Estimated by a model fitted to DFT

Within surrogate r²SCAN+rVV10, Pm-3m YAg(100) on I-42m Zr3GeO8(001) (remark: this method failed a lab check: work of separation) is found to have an interfacial work of separation of 3.97 J m⁻². Within surrogate r²SCAN+rVV10, P42/mnm RuO2(100) on I4/mmm MoSi2(001) is found to have an interfacial work of separation of 3.02 J m⁻². a P6/mmm vanadium diboride (10-12)/P-6m2 molybdenum monocarbide (10-10) stack was studied in surrogate r²SCAN+rVV10, where its interfacial work of separation equals 4.32 J m⁻². Within surrogate r²SCAN+rVV10, Fd-3m MgCu2(110) on Pm-3n Mo3Si(110) is found to have an interfacial work of separation of 4.78 J m⁻². Within surrogate r²SCAN+rVV10, a Pm-3m TbHg(100)/F-43m zinc selenide (100) stack (remark: this method failed a lab check: work of separation) is found to have an interfacial work of separation of 2.46 J m⁻². an Im-3m tantalum(110)/P4_2/nmc zirconia(001) stack was studied in surrogate r²SCAN+rVV10 (remark: this method failed a lab check: work of separation), where its interfacial work of separation equals 2.59 J m⁻². Pt3Sn(111)/titanium disilicide (010) (C49 type) was studied in surrogate r²SCAN+rVV10 (remark: this method has passed no lab check, and failed one on pairs that react), where its interfacial work of separation equals 3.43 J m⁻². Within surrogate r²SCAN+rVV10, a Fd-3m PrPt2(110)/Cmcm Y3Ge4(001) stack is found to have an interfacial work of separation of 2.96 J m⁻². a P4_2/mnm tantalum dioxide (100)/P6_3/mmc erbium(10-10) stack was studied in surrogate r²SCAN+rVV10, where its interfacial work of separation equals 3.09 J m⁻². P-3m1 CaI2(0001) on R-3m Sr2NBr(0001) was studied in surrogate r²SCAN+rVV10, where its interfacial work of separation equals 0.17 J m⁻². a Fm-3m silver(110)/Pm-3n trivanadium silicide (110) stack was studied in surrogate r²SCAN+rVV10, where its interfacial work of separation equals 3 J m⁻². Within surrogate r²SCAN+rVV10, a Fm-3m palladium(100)/P6_3/mmc zinc(0001) stack is found to have an interfacial work of separation of 3.48 J m⁻².